Predictions of a model fitted to DFT for real and hypothetical materials (not calculations)

Task: estimate the ML-r2SCAN meta-GGA result for VCrO2F3 in P-62m.
Answer: energy difference from the first conduction band to the next with the same spin 0.1 eV